compound & symmetry & case & functional & remark & result \\
\hline
crystalline Mo in contact with ZrO2, interfacial oxygen 4.5 nm⁻² & - & - & ML-r2SCAN & a learned potential made the glass & work of separation with slabs frozen at the interface geometry 2.7 J/m2 \\
Al4 Mg3 O24 P6 & P-1 & - & ML-HSE06 & - & high-frequency dielectric constant ε∞ 2.6 \\
La2 O1(100) surface & I4/mmm & - & ML-r2SCAN+rVV10 & - & WF 2.6 eV \\
Hf(0001)/LaAlO3(10−14) (rhombohedral perovskite structure) interface & - & - & ML-r2SCAN+rVV10 & this method failed a lab check & ideal work of separation 2.1 J/m2 \\
La10Ga4Si2Sn15N5 & R3m & - & ML-r2SCAN & - & formation enthalpy -0.8 eV atom⁻¹ \\
Cs4 H12 K2 Mg3 & Pnma & at T = 300 K & ML-r2SCAN & - & lattice thermal conductivity κ_pure of isotopically pure material 1.0 W/(m K) \\
Ia-3 Sc2O3(100) on Fd-3m Ge(100), fit 2 & - & - & ML-r2SCAN+rVV10 with HSE06 band edges & - & valence band offset (Sc2O3 relative to Ge) -3.8 eV \\
Ba0.5Pb0.5ZrO3/SrZr0.75Sn0.25O3 on LaScO3(001) & - & - & an ML model of a dielectric-dependent hybrid + spin-orbit coupling & this method failed a lab check & conduction band offset (SrZr0.75Sn0.25O3 relative to Ba0.5Pb0.5ZrO3) 1.1 eV \\
Mo1 S4 V1(001) surface & Pbcn & - & an ML model of the study of adsorption in HSE06+D4 (starting from r2SCAN's structures) & - & HSE06-D4 Ead of H -0.2 eV \\
Pca21 ZrO2(100) on Cm AlGa3N4(010) [wurtzite (11-20)] & - & - & ML-r2SCAN+rVV10 with HSE06 band edges & - & valence band offset (ZrO2 relative to AlGa3N4) -1.5 eV \\
Mg1 Pt1 Ti1 Zn1 & F-43m & point defect Vac_Mg×, Mg-rich chemical potentials & ML-r2SCAN & - & formation energy 0.7 eV \\
Au4 Mo1 O4 & P2/c & - & ML-r2SCAN & - & compression modulus 78 GPa \\
Ag2 Al12 Au3 Ba8 Cu9 Pb8 & P-4m2 & - & ML-r2SCAN & - & plasma frequency 3.7 eV \\
Hg1 Mn1 O6 Te1 & P312 & Te vacancy diffusion, ion charge: 2, path: the easiest & ML-HSE06 on a learned potential's paths & - & migration energy 2.3 eV \\
amorphous In2O3-SnO2-ZrO2-Ga2O3 (molar ratio 25.7:40.5:24.3:9.5) & - & - & ML-r2SCAN with HSE06's shift & a learned potential made the glass; this method failed a lab check & predicted Tauc gap energy ET 2.9 eV \\
Cr1 O3 Tl1 & C2/c & - & ML-r2SCAN+U and HSE06 & - & static εr 18 \\
Cr1 O8 Si1 Te1(10-2) surface & P2_1/c & from the bulk band edges & ML-r2SCAN+rVV10 & - & valence band maximum below the vacuum level 9.1 eV \\
Pd(111)/RuO2(101) (rutile structure) interface & - & - & ML-r2SCAN+rVV10 & this method failed a lab check & ideal work of separation 2.1 J/m2 \\
Cl4 K2 Mn1 & I4/mmm & - & ML-r2SCAN+U+rVV10 & - & formation enthalpy -2.0 eV atom⁻¹ \\
Sb1 Se2 & C2/m & - & ML-r2SCAN+rVV10 & - & compression modulus 29 GPa \\
Pm-3m LaMg(110) on R-3m Bi4Te3(01-15) & - & - & ML-r2SCAN+rVV10 & this method failed a lab check & ideal work of separation 1.9 J/m2 \\
amorphous Hf60Si32Zr8 oxide & - & - & ML-r2SCAN & a learned potential made the glass & static relative permittivity εr 13 \\
Ca1 Pd2 Zn2 & I4/mmm & Ca vacancy diffusion, path: the easiest & ML-r2SCAN on a learned potential's paths & - & migration energy 1.5 eV \\
TiS2/1L-ZrSe2 contact & - & - & ML-r2SCAN+rVV10 with HSE06 band edges & this method failed a lab check & electron barrier height 0.9 eV \\